"LuPt<sub>2</sub>","ML-estimated elastic stiffness constant C44","90 gigapascals"
It is well established that the ML-estimated Debye temperature of rhombohedral Os<sub>12</sub>As<sub>5</sub> (#146) is 394 K.
Importantly, the ML-estimated bulk modulus of fluorine (F) is 3.42 GPa.
// FeF4: ML-estimated formation enthalpy is -2.11 eV/at.